Estimated by a model fitted to DFT

Q: What does estimated r2SCAN+rVV10 give for Y (0001)/Li₃PO₄ (010) (remark: this method failed a lab check: a work of adhesion's change between two substrates)?
A: The W_sep is 0.78 J m⁻².

Task: estimate the estimated r2SCAN+rVV10 result for the Fm-3m ThSe (100)/P6₃/mmc Zn (0001) interface.
Answer: W_sep 1.26 J m⁻²

Q: What does estimated r2SCAN+rVV10 give for the P6₃/mmc Cd (0001)/I4/mcm Ta₂Ni (211) interface?
A: The W_sep is 2.57 J m⁻².

Task: estimate the estimated r2SCAN+rVV10 result for the I4₁/amd HfSiO₄ (110)/R-3m CuCrO₂ (1-102) interface.
Answer: W_sep 1.16 J m⁻²